These calculated values have been blurred a little, so none is exact.

Note on the F_{O}-F_{O} associate in alpha-aluminum oxide (R-3c, no. 167): minimum computed energy of the pair at 3.96 Å relative to the pair at its shortest separation (total charge +2) with approximate r2SCAN is about 0.1 eV.
Approximate r2SCAN predicts the minimum computed energy of the pair at 3.75 Å relative to the pair at its shortest separation (total charge 0) for the F_{O}-La_{Zr} associate in m-zirconium dioxide to be about 0.12 eV.
Entry for the La_{Al}-Y_{Al} associate in corundum (aluminum oxide): approximate r2SCAN minimum computed energy of the pair at 3.85 Å relative to the pair at its shortest separation (total charge 0) = 0.74 eV.
Entry for the C_{O}-Ge_{Ga} associate in monoclinic gallium(III) oxide: approximate r2SCAN minimum computed energy of the pair at 4.34 Å relative to the pair at its shortest separation (total charge -1) = 0.91 eV.
Result for the Mg_{Ga}-V_{N} associate in wurtzite gallium(III) nitride, approximate r2SCAN level, minimum computed energy of the pair at 3.74 Å relative to the pair at its shortest separation (total charge +2): 0.56 eV.
Question: For B on Si's site next to Sb on Si's site in diamond cubic Si (Fd-3m), what is the minimum computed energy of the pair at 3.85 Å relative to the pair at its shortest separation (total charge 0) in approximate r2SCAN? Answer: about 0.06 eV.
Density functional theory with approximate r2SCAN puts the minimum computed energy of the pair at 5.08 Å relative to the pair at its shortest separation (total charge -2) for the Se_{S}-Ti_{Mo} associate in 2H-molybdenum disulphide (P6₃/mmc, no. 194) at 0.12 eV.
The approximate r2SCAN result for the minimum computed energy of the pair at 4.16 Å relative to the pair at its shortest separation (total charge +2) of the Cl_{O}-Hf_{Al} associate in alpha-aluminum oxide (R-3c, no. 167) is about -0.24 eV.
Entry for the Mg_{Zn}-V_{Zn} associate in IGZO (InGaZnO₄) (P2/m, no. 10, compositionally ordered alloy): approximate r2SCAN minimum computed energy of the pair at 4.68 Å relative to the pair at its shortest separation (total charge -2) = about -0.05 eV.
The approximate r2SCAN result for the minimum computed energy of the pair at 4.37 Å relative to the pair at its shortest separation (total charge 0) of Mg on Al's site next to Si on Al's site in wurtzite AlN (P63mc) is 0.2 eV.
With approximate r2SCAN, the minimum computed energy of the pair at 4.77 Å relative to the pair at its shortest separation (total charge 0) for the Ca_{Hf}-V_{O} associate in monoclinic hafnia (P2₁/c, no. 14) is 0.9 eV.
For Si on Ga's site next to Zn on Ga's site in zinc-blende GaAs (F-43m), the approximate r2SCAN minimum computed energy of the pair at 5.67 Å relative to the pair at its shortest separation (total charge 0) is 0.4 eV.
Method: approximate r2SCAN; property: minimum computed energy of the pair at 4.24 Å relative to the pair at its shortest separation (total charge 0); structure: Mg on Ti's site next to a vacancy of O in anatase TiO2 (I41/amd); value: 0.3 eV.
The approximate r2SCAN value of the minimum computed energy of the pair at 4.7 Å relative to the pair at its shortest separation (total charge 0) for the Be_{Ga}-S_{As} associate in zinc-blende gallium(III) arsenide is about 0.19 eV.
